ML-r2SCANh predicts that VO(SO4) (space group P21/c) (remark: without LO-TO splitting) has a highest optical phonon frequency at Γ of 1249 1/cm. ML-r2SCAN+rVV10 with HSE06 band edges gives Sn substituting for Bi in Ca$_{5}$Bi$_{3}$F (space group I4/mcm, tetragonal) (in the growth that favours it most) (remark: further charges may be stable) a formation energy (E$_{F}$ = E$_{g}$/2) of -0.05 eV. ML-hybrid DFT (HSE06) predicts that K$_{2}$S (potassium sulfide) (space group Fm$\bar{3}$m, cubic) has an estimated VBM–CBM gap of 3.37 eV. ML-r2SCAN+rVV10 gives C$_{0.81}$H$_{0.07}$Si$_{0.07}$O$_{0.05}$ glass (2.505 g/cm3) (remark: a learned potential made the glass) an E-modulus of 281 GPa. ML-r2SCAN+rVV10 predicts that Sr2CaS3 (space group P-3m1) (remark: without LO-TO splitting) has a highest optical phonon frequency at Γ of 293 1/cm. ML-hybrid DFT (HSE06) gives Ac2SnMo2O11 (space group Pca21) an estimated VBM–CBM gap of 4.23 eV. ML-r2SCAN+D3 predicts that Se$_{0.57}$Sb$_{0.19}$Al$_{0.12}$S$_{0.12}$ glass (remark: a learned potential made the glass) has an estimated electronic gap not counting tail states of 1.33 eV. ML-r2SCAN+rVV10 gives the (10$\bar{1}$) surface of RhI$_{3}$Cl (space group C2/m, monoclinic) a surface energy per unit area of 0.18 J m-2. ML-r2SCAN+rVV10 predicts that the PtSe$_{2}$ monolayer/Pd (100) interface has an unrelaxed separation energy per unit area of 1.79 J m-2. ML-HSE06+SOC gives the interface of Hg$_{0.375}$Zn$_{0.625}$S$_{0.25}$Te$_{0.75}$ with MgS, (001) orientation, at the in-plane lattice constant of InP (remark: this method failed a lab check) a conduction-band edge of MgS above that of Hg$_{0.375}$Zn$_{0.625}$S$_{0.25}$Te$_{0.75}$ of 1.05 eV. ML-r2SCAN with HSE06's shift predicts that Se$_{0.48}$Te$_{0.47}$Ge$_{0.05}$ glass (remark: a learned potential made the glass; this method failed a lab check) has an estimated Tauc gap of 0.78 eV. ML-r2SCAN+D3 predicts that Se$_{0.74}$Sb$_{0.16}$Ga$_{0.1}$ glass (remark: a learned potential made the glass) has an estimated electronic gap not counting tail states of 1.11 eV.